Machine-learning estimates for possibly hypothetical materials (not calculations)

Crystal  Symmetry  Method  Estimated energy gap [eV]
Sr2AuGa2  C2/m, monoclinic  ML-r2SCAN  0.0
Ti6Hg7N3  R-3m, rhombohedral  ML-r2SCAN  0.0
CuNiB2Pd15  P3m1  ML-r2SCAN  0.0
PdCuAg  I4mm, tetragonal  ML-r2SCAN  0.0